* P6222 NbSi2(0001) on R-3m GaGeTe(0001): ML-r2SCAN+rVV10 (remark: this method failed a lab check) separation work 0.66 J/m2
* AgAlAu4Zn2 in R-3m, rhombohedral: ML-r2SCAN plasma frequency 8.26 eV
* Li2Mo3O12Ti in C2, monoclinic: ML-r2SCAN estimated electronic band gap 3.10 eV
* Mn2N7Zn5(201) surface in Cc, monoclinic: ML-r2SCAN specific surface energy 1.21 J/m2
* ScBi3Te6 in P21/m: ML-r2SCAN+rVV10 isotropic average of the lattice thermal conductivity tensor at 300 K without isotopic disorder (phonon Boltzmann equation, r2SCAN meta-GGA) 0.64 W/m·K
* Lu3Zr on HfO2: ML-r2SCAN (remark: a learned potential made the glass; this method failed a lab check) effective metal work function 3.33 eV
* Ge3IrO8 in P-1: ML-r2SCAN α_V/3 at 300 K 4.9 ppm/K
* Ca6N4Sn(10-13) surface in P-3m1, trigonal: ML-r2SCAN specific surface energy 0.75 J/m2